ML estimates for possibly hypothetical materials.

MgMo$_2$Ir$_3$ [#123] was studied in ML-DFT (r2SCAN), where its G equals 133 GPa.
HfSiO$_4$ with a crystalline Zr$_3$MoC$_4$ overlayer, with 4.5 interfacial O atoms per nm² was studied in ML-DFT (r2SCAN) (remark: a learned potential made the glass; this method failed a lab check), where its metal gate effective work function equals 4.0 eV.
Within ML-r2SCAN+rVV10, amorphous germanium-silicon-tellurium (44 at.% Ge, 18 at.% Si and 38 at.% Te) (remark: a learned potential made the glass) is found to have a Young's modulus E of 41 GPa.
A neutral Sb vacancy (VSb) in Ti$_3$Ni$_3$Sb$_4$ [#220] (under antimony-rich conditions) was studied in ML-DFT (r2SCAN), where its formation enthalpy equals 2.7 eV.
Within ML-r2SCAN+rVV10 with HSE06 band edges, an AlInAs$_2$(100) [zincblende (110)]/BaSiO$_3$(001) heterostructure is found to have an E$_v$(AlInAs$_2$) - E$_v$(BaSiO$_3$) of 3.3 eV.
The (001) face of CsSc$_3$ReRuZn [#139] was studied in ML-DFT (r2SCAN), where its surface energy equals 0.1 J m-2.
Within an ML model of a dielectric-dependent hybrid with spin–orbit coupling, PbHf0.5Ge0.5O3/KNbO3 on LaScO3(001) (remark: this method failed a lab check) is found to have an E$_v$(PbHf$_{0.5}$Ge$_{0.5}$O$_3$) - E$_v$(KNbO$_3$) of 0.5 eV.
amorphous Hf45Sr25Zr19Al11 oxide was studied in ML-r2SCAN with HSE06's shift (remark: a learned potential made the glass; this method failed a lab check), where its estimated Tauc gap energy E$_T$ equals 5.5 eV.
The (10$\bar{1}$4) face of Zn$_3$MnCr$_8$Se$_{16}$ [#160] was studied in ML-r2SCAN+rVV10, where its surface energy equals 0.9 J m-2.
iron-lanthanum-phosphorus amorphous alloy (78 at.% Fe, 10 at.% La and 12 at.% P) was studied in ML-DFT (r2SCAN) (remark: a learned potential made the glass; the modulus is about 15% above a fully relaxed glass's), where its Young's modulus E equals 104 GPa.
FeMoF$_6$ [#13] was studied in ML-hybrid DFT (HSE06), where its electronic dielectric constant equals 2.8.
Within ML-DFT (r2SCAN), a-SiO$_2$/(Po,In)O$_x$/a-HfO$_2$ (Po:In = 75:25 in the interlayer) (remark: a learned potential made the glass; this method failed a lab check; the HfO2 is largely crystalline) is found to have a ΔV$_{th}$ of -0.72 V.
cobalt-zirconium-silicon-boron amorphous alloy (48 at.% Co, 31 at.% Zr, 5 at.% Si and 16 at.% B) was studied in ML-DFT (r2SCAN) (remark: a learned potential made the glass), where its mass density equals 7.4 g cm⁻³.
Within ML-DFT (r2SCAN), the (103) face of Pt$_2$LaCu$_3$O$_7$ [#47] is found to have a work function of 4.9 eV.
Within ML-r2SCAN+rVV10, the (10-14) surface of BaTaReO7 [R-3] is found to have a surface energy of 0.6 J m-2.
Ra$_2$Sc$_3$ZnAg$_3$Mo$_7$O$_{30}$ [#225] was studied in ML-hybrid DFT (HSE06), where its electronic dielectric constant equals 3.9.
amorphous S50Ta32Y18 oxynitride with 15% N was studied in ML-DFT (r2SCAN) (remark: a learned potential made the glass), where its formation energy per atom equals -2.5 eV/atom.
Fe in an interstitial position (Fe$_{i}$) in AlAs [#216] was studied in an ML model of the study of a defect (r2SCAN, against HSE06's band edges) (remark: further charges may be stable), where its defect formation enthalpy at mid-gap E$_F$ under the growth conditions most favourable to the defect equals 2.2 eV.
Within ML-hybrid DFT (HSE06), Na3PrAl2H12 [#35] (remark: 4f levels left out) is found to have an estimated bandgap energy of 3.5 eV.
Ca$_4$Sn$_3$Rh$_4$O [#83] was studied in ML-DFT (r2SCAN), where its room-temperature resistivity equals 52 μΩ cm.
Within ML-DFT (r2SCAN), Sr$_4$CaAl$_2$Zn$_4$Ag$_2$ [#5] is found to have a G of 17 GPa.
SmAcBe$_2$O$_5$ [#2] was studied in ML-DFT (r2SCAN), where its ion-clamped dielectric constant (r²SCAN) equals 4.0.
the a-SiO$_2$/a-HfO$_2$ interface with AcO_x interlayer (Ac dose 3.6×10¹⁴ cm⁻²) was studied in ML-DFT (r2SCAN) (remark: a learned potential made the glass; this method failed a lab check; the HfO2 is largely crystalline), where its ΔV$_{th}$ equals -0.60 V.
A Sn vacancy (VSn) in Cu$_2$MgSnSe$_3$S [#8] was studied in ML-hybrid DFT (HSE06) (remark: further charges may be stable), where its (1+/0) donor level above the valence band equals 0.6 eV.
Within ML-r2SCAN+rVV10 with HSE06 band edges, the NbN(100)–ML ZrS$_3$ interface (remark: this method failed a lab check) is found to have a φ$_{Bn}$ of 0.2 eV.
Within ML-r2SCAN+rVV10, a-In-Sn-W-O (cation ratio In:Sn:W = 53:36:11) (remark: a learned potential made the glass) is found to have a mass density of 6.8 g cm⁻³.
Al$_3$Zn$_3$Cu$_5$Ni [#166] was studied in ML-DFT (r2SCAN), where its ΔE$_f$ equals -0.2 eV/atom.
Within ML-DFT (r2SCAN), BiRhF$_6$ [#5] is found to have a m$_h$* of 5 m_e.
Pm-3m ThRh3(110) on R-3m NaHF2(01-12) was studied in ML-r2SCAN+rVV10 with HSE06 band edges (remark: this method failed a lab check), where its φ$_{Bn}$ equals 2.0 eV.
Within ML-r2SCAN+rVV10, a-Hf-Si-Al-O (cation ratio Hf:Si:Al = 49:30:21) (remark: a learned potential made the glass) is found to have a formation energy per atom of -3.4 eV/atom.
Within ML-r2SCAN+U, Ni3Mo2O8(SeO3) [P-1] is found to have a B$_0$ of 112 GPa.
As replacing La (AsLa) in LaCeH$_2$S$_2$ [#187] (at the chemical potential limit most favorable to the defect) was studied in ML-r2SCAN+rVV10 with HSE06 band edges (remark: further charges may be stable), where its formation energy (E$_F$ = E$_g$/2) equals 2.6 eV.